ML-DFT (r2SCAN) gives Zn2GeSiN4 [P21] a κ_L (avg., isotopically pure, 300 K, r2SCAN-BTE) of 53 W m⁻¹ K⁻¹. ML-r2SCAN+rVV10 gives an orthorhombic P (010)/X1-La2SiO5 (100) junction (remark: this method failed a lab check) a work of separation of 0.39 J m-2. an ML model of the study of a defect (r2SCAN+rVV10, against HSE06's band edges) predicts that a nickel interstitial defect in Ca3MgS4 [P-43m, #215] (remark: further charges may be stable) has an E_f(defect) at E_F = (E_V + E_C)/2 for the most favorable chemical potentials of 1.87 eV. ML-DFT (r2SCAN) predicts that TiCa2Si [Amm2, #38] has a shear modulus of 27.2 GPa. ML-DFT (r2SCAN) gives AgSiF5 (100) [C2/c, #15] an ionization energy of 7.16 eV. ML-DFT (r2SCAN) gives In3ScO3 [R3, #146] an estimated electronic band gap of 0.00 eV. ML-DFT (r2SCAN) gives anti-La2O3-type Mg3Sb2 (0001) an ionization energy of 3.92 eV. ML-DFT (r2SCAN) predicts that Sc4PtZnMn2 [P3m1] has a bulk elastic modulus of 81 GPa. ML-r2SCAN+rVV10 gives SnBeS3 (102) [I-42m, #121] an ionization energy of 6.33 eV. ML-hybrid DFT (HSE06) predicts that Mo6Nb5Sc [Immm, #71] has an estimated electronic band gap of 0.00 eV. ML-r2SCAN+rVV10 gives In2KAsTe2 (116) [I-4m2, #119] (from the bulk band edges) an ionization energy of 4.86 eV. ML-r2SCAN+rVV10 gives Li2CaSi4S4 [P-3m1] a κ_L (avg., isotopically pure, 300 K, r2SCAN-BTE) of 8.4 W m⁻¹ K⁻¹. ML-DFT (r2SCAN) predicts that MgZnSe2 [P3m1] has an average linear thermal expansion coefficient at 300 K of 6.6 ppm/°C. ML-r2SCAN+rVV10 predicts that Ba4Sr3P2S12 [R-3m] has an average electron effective mass of 0.58 m_e. ML-r2SCAN with HSE06 band edges gives an oxygen-site vacancy in GaFe25O39 [P1, #1] (in the growth that favours it most) (remark: further charges may be stable) a ΔH_f (E_F = E_VBM + E_g/2) of 0.68 eV. ML-DFT (r2SCAN) gives AgClF [C2/c, #15] an estimated electronic band gap of 0.34 eV. ML-r2SCAN+U predicts that SnIn2MnFr2F12 [R-3, #148] has an average electron effective mass of 0.58 m_e. ML-DFT (r2SCAN) predicts that Ti4N (111) [Pm-3m, #221] has a WF of 4.46 eV. ML-DFT (r2SCAN) gives Pd2Ni2CuFeGa [F-43m, #216] a formation enthalpy of -0.19 eV atom⁻¹. ML-r2SCAN+rVV10 predicts that AgRb2SbCl6 [P21/c, #14] has an average electron effective mass of 0.52 m_e. ML-DFT (r2SCAN) predicts that Li4Pr3Ge4 [Immm] has a Drude plasma energy ħΩ_p of 2.61 eV. ML-DFT (r2SCAN) predicts that Ta0.67Si0.33OxNy glass (N/(N+O) = 0.15) (remark: a learned potential made the glass) has a formation energy of -2.60 eV atom⁻¹. ML-DFT (r2SCAN) predicts that Sn12Ni2LaSr4Ge2 [P-31m, #162] has an estimated electronic band gap of 0.00 eV. ML-DFT (r2SCAN) gives NbTa3Sb4O16 [I41/amd, #141] an average electron effective mass of 1.92 m_e. ML-r2SCAN+rVV10 predicts that CoGe8PSe8S [P-6m2, #187] has a formation enthalpy of -0.17 eV atom⁻¹. ML-DFT (r2SCAN) predicts that a LaGe/GaP (001) Schottky contact has an interfacial energy of -0.39 J m-2. ML-r2SCAN+rVV10 predicts that KTl2AsI6 [R-3] has an average electron effective mass of 0.74 m_e. ML-r2SCAN+rVV10 with HSE06 band edges gives I4/mmm Ba3In2O6(001) on I4/mmm Ba2BeN2(001) a valence band discontinuity ΔE_v (positive if higher in Ba3In2O6) of -1.97 eV. an ML model of a dielectric-dependent hybrid + spin-orbit coupling gives a β-In0.25Al0.75GaO3/β-Al1.25In0.5Ga0.25O3 heterostructure on a (−201) β-Al0.5Ga1.5O3 substrate (remark: this method failed a lab check) a valence band discontinuity ΔE_v (positive if higher in β-Al0.75In0.25GaO3) of -0.07 eV. ML-r2SCAN+rVV10 gives CdTl2GeS4 [I-42m, #121] a hole effective mass m_p* of 0.63 m_e. ML-hybrid DFT (HSE06) predicts that chlorine at the sulfur position in Na2S (sodium sulphide) [Fm-3m, #225] (remark: further charges may be stable) has a (+1/0) CTL above the VBM of 3.44 eV. an ML model of the study of adsorption in HSE06+D4 (starting from r2SCAN's structures) gives Pa6CsTe2 (301) [I4/mmm, #139] an E_ads of OH (HSE06+D4) of -2.05 eV.